Crystal; Symmetry; System; Functional; Surface energy γ [J m⁻²]
Ti2CoPt3; P-4m2; (001) surface; ML-DFT-r2SCAN; 2.21
TaZr2B6; Pmm2; (110) surface; ML-DFT-r2SCAN; 2.90
(110)-oriented orthorhombic Tl2MoO6 surface; No. 41; -; ML-DFT-r2SCAN; 0.51
(011)-oriented monoclinic YMgTaAsO7 surface; No. 14; -; ML-DFT-r2SCAN; 0.86
(110)-oriented monoclinic MgSiAsP surface; No. 9; -; ML-DFT-r2SCAN; 0.84
La3ScO6; R-3; (01-15) surface; ML-r2SCAN+D4; 1.06
(120)-oriented orthorhombic Pd4InSn surface; No. 26; -; ML-DFT-r2SCAN; 1.22
(110)-oriented orthorhombic Be2AlSiSnN5 surface; No. 42; -; ML-DFT-r2SCAN; 2.06
(20-21)-oriented hexagonal Ba4Mg2RhCu surface; No. 187; -; ML-r2SCAN+rVV10; 0.43
(100)-oriented orthorhombic GaSiHSe surface; No. 62; -; ML-r2SCAN+rVV10; 0.20
Sr2Cu5Si2; C2/m; (101) surface; ML-DFT-r2SCAN; 0.96
YGa2As2; P2/m; (11-2) surface; ML-DFT-r2SCAN; 0.62
(11-2)-oriented monoclinic In9B surface; No. 12; -; ML-r2SCAN+rVV10; 0.49
(110)-oriented tetragonal CaCoSi surface; No. 129; -; ML-DFT-r2SCAN; 1.15
Bi4AlTe7; Cm; (100) surface; ML-r2SCAN+rVV10; 0.27
YFeSn3; Cmmm; (010) surface; ML-DFT-r2SCAN; 0.82